A fitted model's guesses for possibly hypothetical materials (not first-principles results)

| crystal | symmetry | case | method | result |
|---|---|---|---|---|
| Ca2S8Zr3 | C2/m | at 300 K | ML-r2SCAN meta-GGA | isotopically pure lattice thermal conductivity 3 W/(m K) |
| Ba8PdSeAu2 | P2/m | - | ML-r2SCAN meta-GGA | formation energy -0.7 eV/atom |